{"formula": "Sm2Hf2O7", "sg": "Fd-3m", "xc": "ML-r²SCAN", "average electron effective mass [mₑ]": 0.7}
{"formula": "ZnCrTiV₃O₁₂", "sg": "R3c, no. 161", "xc": "ML-r²SCAN+U", "average electron effective mass [mₑ]": 4}
{"formula": "In₂TlLi₃O₆", "sg": "C2/m, no. 12", "xc": "ML-r²SCAN", "average electron effective mass [mₑ]": 0.4}
{"formula": "Nb₂SnZnO₈", "sg": "P4/mmm, no. 123", "xc": "ML-r²SCAN", "average electron effective mass [mₑ]": 0.9}
{"formula": "CuP₄Se₃Cl", "sg": "Cmce, no. 64", "xc": "ML-r²SCAN+rVV10", "average electron effective mass [mₑ]": 1.3}
{"formula": "NiPONCl2", "sg": "P21/c", "xc": "ML-r²SCAN+rVV10", "average electron effective mass [mₑ]": 20}
{"formula": "C12H12O3S", "sg": "P-1", "xc": "ML-r²SCAN+rVV10", "average electron effective mass [mₑ]": 7}
{"formula": "Zr₃Y₄O₁₂", "sg": "C2/m, no. 12", "xc": "ML-r²SCAN", "average electron effective mass [mₑ]": 1.5}
{"formula": "SrLiRb₂Cl₅", "sg": "Cmc2₁, no. 36", "xc": "ML-r²SCAN+rVV10", "average electron effective mass [mₑ]": 0.5}
{"formula": "CaAs₂O₆", "sg": "P6₃/mcm, no. 193", "xc": "ML-r²SCAN", "average electron effective mass [mₑ]": 0.5}
{"formula": "NbRbFrI₄F₂", "sg": "C2/m, no. 12", "xc": "ML-r²SCAN+rVV10", "average electron effective mass [mₑ]": 14}
{"formula": "RbK2Ho(PO4)2", "sg": "P-3m1", "xc": "ML-r²SCAN", "average electron effective mass [mₑ]": 0.5}